Machine-learning estimates, not calculations

formula & method & remark & work of separation [J/m²] \\
\hline
bct In(110)/cubic Ag2O(100) & ML-estimated r²SCAN+rVV10 & this method failed a lab check: work of separation & 1.97 \\
hexagonal MoN(10-10)/tetragonal TiAl(001) & ML-estimated r²SCAN+rVV10 & - & 5.49 \\
trigonal Ag2F(01-11)/C54 RuAl2(101) & ML-estimated r²SCAN+rVV10 & this method failed a lab check: work of separation & 2.32 \\
rhombohedral Ti8C5(01-12)/cubic ZnTe(100) & ML-estimated r²SCAN+rVV10 & this method failed a lab check: work of separation & 1.43 \\
L12 VRh3(111)/hexagonal WS2(0001) & ML-estimated r²SCAN+rVV10 & this method failed a lab check: work of separation & 1.57 \\
cubic MgPd(111)/hexagonal Ru7B3(0001) & ML-estimated r²SCAN+rVV10 & - & 3.5 \\
AgMg(110) bonded to BeAl2O4(101) & ML-estimated r²SCAN+rVV10 & this method failed a lab check: a work of adhesion's change between two substrates & 1.39 \\
tetragonal Nb3B2(110)/tetragonal TiSb2(110) & ML-estimated r²SCAN+rVV10 & - & 3 \\